ML-DFT-r2SCAN predicts that a ScNiGa₂/AlGaN₂(0001) Schottky contact has an interface energy E_int of 0.47 J/m².
ML-DFT-r2SCAN predicts that amorphous aluminum-nitrogen (44 at.% Al and 56 at.% N, mass density 3.016 g cm⁻³) (remark: a learned potential made the glass) has a static dielectric constant ε0 of 9.0.
ML-r2SCAN with HSE06 band edges predicts that a TiRu/ZnO(101̄0) Schottky contact (remark: this method failed a lab check) has a Schottky barrier to the conduction band of -0.18 eV.
ML-r2SCAN+rVV10 on a learned potential's paths predicts that interstitial O (Oᵢ) diffusion in orthorhombic SnMgO (space group Pmmm) (path: the easiest) has an E_mig of 0.65 eV.